BaY2S4 [Pnma] was studied in ML-r2SCAN+rVV10, where its G equals 35.7 GPa.
Pt2Ta2O7 [Fd-3m] was studied in ML-HSE06 hybrid DFT (remark: without LO-TO splitting), where its highest optical phonon frequency at Γ equals 851 cm⁻¹.
The (10-11) surface of CaMn2As2 [P-3m1] (from the bulk band edges) was studied in ML-r2SCAN meta-GGA, where its ionisation energy equals 3.66 eV.
Rb3CrP3N8 [P-1] (carriers: holes) was studied in ML-HSE06 with spin-orbit coupling where it matters, averaged at 300 K, over all directions, where its avg. m_h* at the HSE06 level equals 2.39 m0.